crystal; symmetry; theory; remark; result
SrVO3 on c-BN(001); -; ML-r²SCAN with HSE06 band edges; this method failed a lab check; hole barrier 1.76 eV
Ca14GaAl; P4/mmm; ML-DFT-r2SCAN; -; interband ε2 (1.25 eV) 20.0
K2O2; Immm; ML-DFT-HSE06; -; predicted band gap with spin-orbit coupling 3.80 eV
Ga₄Pt₂MgLa; Amm2, #38; ML-DFT-r2SCAN; -; transverse sound speed 1.99 km/s
Nd₅InS₈; P1, #1; ML-DFT-r2SCAN; -; elastic constant (C44) 31.2 GPa
Cu₃VAl₆Mg₇O₂₀; I4̄2d, #122; ML-r²SCAN+U; -; hydrostatic bulk modulus 178 GPa
CaMn₂P₂O₈; C2/c, #15; ML-r²SCAN+U; -; gap slope with pressure 7 meV/GPa
Nb2NiP3; C2/m; ML-DFT-r2SCAN; -; interband ε2 (1.5 eV) 24.3